Compound & Space group & System & Theory & Remark & Result \\
\hline
KBi3Sb4Se3S11 & P-1 & - & ML-r²SCAN+rVV10 & - & shear modulus 14.8 GPa \\
Ni$_2$ZnAl$_3$La$_9$O$_{21}$ & #173 & temp. 300 K & ML-r²SCAN & - & isotopically pure lattice thermal conductivity 1.51 W/(m K) \\
hardystonite (ZnCa$_2$Si$_2$O$_7$) & - & $\mathrm{Sb_{O}}$ & ML-DD-RSH-CAM & further charges may be stable & transition level above valence band (0/-1) 5.44 eV \\
Pb$_2$Tl$_5$Ca$_3$S$_5$Cl$_5$ & #160 & - & ML-r²SCAN+rVV10 & - & bulk modulus 34.7 GPa \\